Estimates for ideal, clean interfaces

1. Ir2P(111) [Fm-3m]/PtCoO2(01-12) [R-3m] junction: ML-predicted r2SCAN+rVV10 work per unit area to separate the interface into two free surfaces 2.28 J/m2
2. V2C(111) [Pbcn]/LaSb(100) [Fm-3m] junction: ML-predicted r2SCAN+rVV10 work per unit area to separate the interface into two free surfaces 2.07 J/m2